Surrogate-model predictions

Task: estimate the surrogate HSE06 result for the Zn_Si-O_i complex in β-Si3N4 (P63/m).
Answer: association energy for Zn_Si(0) + O_i(+1) → Zn_Si–O_i(+1) 0.99 eV

Task: estimate the ML-estimated HSE06 result for the La_Al-Na_i pair in α-Al2O3 (R-3c) (remark: shallow levels aren't counted).
Answer: ε(+1/-1) − E_V 7.43 eV

Q: What does surrogate HSE06 give for a complex of N at a Ge site and a C_i interstitial in germanium?
A: The energy lowering upon pairing, N_Ge(0) + C_i(0) → N_Ge–C_i(0) is 2.71 eV.

Task: estimate the ML-estimated HSE06 result for interstitial Li adjacent to a vacant Si site in zinc-blende SiGe (F-43m) (an ordered alloy).
Answer: binding energy (positive if they attract) (v_Si(0) + Li_i(+1) → v_Si–Li_i(+1)) 0.46 eV

Task: estimate the ML-HSE06 result for the first-neighbour pair formed by one Cr atom in an interstitial position and interstitial Si in 4H-SiC (P63mc) (remark: shallow levels aren't counted).
Answer: +2/+1 level, VBM-referenced 1.42 eV

Task: estimate the ML-predicted HSE06 result for a Cu atom at an interstitial site beside substitutional F on the O sublattice in monoclinic HfO2.
Answer: fixed-charge binding energy (q = +3) -0.42 eV

Q: What does ML-predicted HSE06 give for P on Ge's site next to interstitial Ni in quartz-type GeO2?
A: The energy lowering upon pairing, P_Ge(+1) + Ni_i(0) → P_Ge–Ni_i(+1) is 0.14 eV.

Q: What does ML-r2SCAN give for interstitial Ti diffusion in ZrO2 (P21/c) (monoclinic, charge +1)?
A: The migration barrier is 2.68 eV.